Surrogate-model predictions

Formula	Symmetry	System	Method	E_b for Fermi energy at the valence band edge (energy released on pairing) [eV]
α-Al2O3	R-3c	As_Al-Cl_O complex	estimated HSE06	-0.55